compound & method & remark & result \\
\hline
tetragonal InGaSb$_{2}$(100) [zincblende (110)] covered by orthorhombic KAs(001) & ML-r2SCAN+rVV10 with HSE06 band edges & - & conduction band offset ΔE$_{c}$ (positive if lower in InGaSb$_{2}$) 1.13 eV \\
cubic Lu$_{2}$O$_{3}$(110) covered by monoclinic YTaO$_{4}$(001) & ML-r2SCAN+rVV10 with HSE06 band edges & - & conduction band offset ΔE$_{c}$ (positive if lower in Lu$_{2}$O$_{3}$) -0.63 eV \\
Pn-3m SiC2N4(111) on Fm-3m GeTe(100), fit 2 & ML-r2SCAN+rVV10 with HSE06 band edges & - & conduction band offset ΔE$_{c}$ (positive if lower in GeTe) 2.66 eV \\
orthorhombic Sb$_{2}$S$_{3}$(100) covered by cubic ScAuSn(100) & ML-r2SCAN+rVV10 with HSE06 band edges & - & conduction band offset ΔE$_{c}$ (positive if lower in Sb$_{2}$S$_{3}$) -0.23 eV \\
tetragonal CsAgO(100) covered by rhombohedral TiNb$_{3}$O$_{6}$(10$\bar{1}$1) & ML-r2SCAN+rVV10 with HSE06 band edges & - & conduction band offset ΔE$_{c}$ (positive if lower in CsAgO) -0.08 eV \\
R-3m KLaS2(10-14) on Fm-3m SrTe(100) & ML-r2SCAN+rVV10 with HSE06 band edges & - & conduction band offset ΔE$_{c}$ (positive if lower in SrTe) -0.01 eV \\
R-3m Sr3V2O8(0001) on Fm-3m CaBr2(111) & ML-r2SCAN+rVV10 with HSE06 band edges & - & conduction band offset ΔE$_{c}$ (positive if lower in CaBr$_{2}$) 1.14 eV \\
Pbcn CaB2O4(001) on R-3m AgScO2(01-12) & ML-r2SCAN+rVV10 with HSE06 band edges & - & conduction band offset ΔE$_{c}$ (positive if lower in AgScO$_{2}$) 2.13 eV \\
monoclinic Nb$_{2}$O$_{5}$(100) covered by hexagonal BN(0001) & ML-r2SCAN+rVV10 with HSE06 band edges & - & conduction band offset ΔE$_{c}$ (positive if lower in Nb$_{2}$O$_{5}$) 3.51 eV \\
Pm-3m LaAlO3(110)/R-3m RbLaS2(0001) & ML-r2SCAN+rVV10 with HSE06 band edges & - & conduction band offset ΔE$_{c}$ (positive if lower in RbLaS$_{2}$) -2.29 eV \\
Pm-3m LaAlO3(110) on I-42d CuInSe2(101) & ML-r2SCAN+rVV10 with HSE06 band edges & - & conduction band offset ΔE$_{c}$ (positive if lower in CuInSe$_{2}$) 1.56 eV \\
hexagonal WSe$_{2}$(0001) covered by cubic SrF$_{2}$(111) & ML-r2SCAN+rVV10 with HSE06 band edges & - & conduction band offset ΔE$_{c}$ (positive if lower in WSe$_{2}$) 3.39 eV \\
tetragonal La$_{2}$O$_{2}$Te(103) covered by chalcopyrite CuBS$_{2}$(103) & ML-r2SCAN+rVV10 with HSE06 band edges & - & conduction band offset ΔE$_{c}$ (positive if lower in La$_{2}$O$_{2}$Te) -0.40 eV \\
rhombohedral Sb$_{2}$Te$_{3}$(0001) covered by zircon-type ZrSiO$_{4}$(100) & ML-r2SCAN+rVV10 with HSE06 band edges & - & conduction band offset ΔE$_{c}$ (positive if lower in Sb$_{2}$Te$_{3}$) 2.31 eV \\
R-3m RbTmS2(0001) on F-43m GaAs(110) & ML-r2SCAN+rVV10 with HSE06 band edges & 4f levels left out & conduction band offset ΔE$_{c}$ (positive if lower in GaAs) 2.82 eV \\
emplectite BiCuS$_{2}$(001) covered by tetragonal AgYTe$_{2}$(100) & ML-r2SCAN+rVV10 with HSE06 band edges & - & conduction band offset ΔE$_{c}$ (positive if lower in BiCuS$_{2}$) 0.58 eV \\
monoclinic HfSe$_{3}$(001) covered by tetragonal AlGaAs$_{2}$(112) [zincblende (110)] & ML-r2SCAN+rVV10 with HSE06 band edges & - & conduction band offset ΔE$_{c}$ (positive if lower in HfSe$_{3}$) 1.22 eV \\
Fm-3m RbCl(100) on Cmce LaOS(111) & ML-r2SCAN+rVV10 with HSE06 band edges & - & conduction band offset ΔE$_{c}$ (positive if lower in LaOS) 0.50 eV \\
rhombohedral Sb$_{2}$Te$_{3}$(0001) covered by rhombohedral RbDyO$_{2}$(10$\bar{1}$4) & ML-r2SCAN+rVV10 with HSE06 band edges & 4f levels left out & conduction band offset ΔE$_{c}$ (positive if lower in Sb$_{2}$Te$_{3}$) 4.20 eV \\
cubic SrS(100) covered by tetragonal ZnF$_{2}$(110) & ML-r2SCAN+rVV10 with HSE06 band edges & - & conduction band offset ΔE$_{c}$ (positive if lower in SrS) -0.83 eV \\
Fm-3m BaF2(110) on I-42d ZnSnSb2(110) & ML-r2SCAN+rVV10 with HSE06 band edges & - & conduction band offset ΔE$_{c}$ (positive if lower in ZnSnSb$_{2}$) 3.03 eV \\
orthorhombic Zn$_{2}$SnO$_{4}$(001) [spinel (100)] covered by rhombohedral Bi$_{2}$Se$_{3}$(0001) & ML-r2SCAN+rVV10 with HSE06 band edges & - & conduction band offset ΔE$_{c}$ (positive if lower in Zn$_{2}$SnO$_{4}$) -1.96 eV \\
P-3m1 SnS2(0001) on I4/mmm Ba2ZrS4(001) & ML-r2SCAN+rVV10 with HSE06 band edges & - & conduction band offset ΔE$_{c}$ (positive if lower in Ba$_{2}$ZrS$_{4}$) -0.72 eV \\
P63/mmc SrIn2P2(0001) on Ibam SiS2(100) & ML-r2SCAN+rVV10 with HSE06 band edges & - & conduction band offset ΔE$_{c}$ (positive if lower in SiS$_{2}$) -0.18 eV \\
Pbcn MgTe2O5(010)/P4/mmm Na2PtCl4(001) & ML-r2SCAN+rVV10 with HSE06 band edges & - & conduction band offset ΔE$_{c}$ (positive if lower in Na$_{2}$PtCl$_{4}$) -0.41 eV \\
tetragonal Bi$_{2}$O$_{2}$Se(101) covered by chalcopyrite AgAlTe$_{2}$(110) & ML-r2SCAN+rVV10 with HSE06 band edges & - & conduction band offset ΔE$_{c}$ (positive if lower in Bi$_{2}$O$_{2}$Se) 1.74 eV \\
orthorhombic MgB$_{7}$(001) covered by cubic Li$_{2}$S(111) & ML-r2SCAN+rVV10 with HSE06 band edges & - & conduction band offset ΔE$_{c}$ (positive if lower in MgB$_{7}$) 0.53 eV \\
cation-ordered rock-salt Li$_{3}$NbO$_{4}$(100) covered by tetragonal HfO$_{2}$(100) & ML-r2SCAN+rVV10 with HSE06 band edges & - & conduction band offset ΔE$_{c}$ (positive if lower in Li$_{3}$NbO$_{4}$) 1.26 eV \\
hexagonal CdSe(10$\bar{1}$0) covered by zinc-blende AlSb(111)B & ML-r2SCAN+rVV10 with HSE06 band edges & - & conduction band offset ΔE$_{c}$ (positive if lower in CdSe) 1.09 eV \\
tetragonal LaOF(100) covered by orthorhombic InS(010) & ML-r2SCAN+rVV10 with HSE06 band edges & - & conduction band offset ΔE$_{c}$ (positive if lower in LaOF) -3.33 eV \\
cubic ZrO$_{2}$(110) covered by grossite CaAl$_{4}$O$_{7}$(11$\bar{1}$) & ML-r2SCAN+rVV10 with HSE06 band edges & - & conduction band offset ΔE$_{c}$ (positive if lower in ZrO$_{2}$) 0.80 eV \\
4H SiC(11-20) on P4/mbm RbAlF4(100) & ML-r2SCAN+rVV10 with HSE06 band edges & - & conduction band offset ΔE$_{c}$ (positive if lower in RbAlF$_{4}$) -0.98 eV \\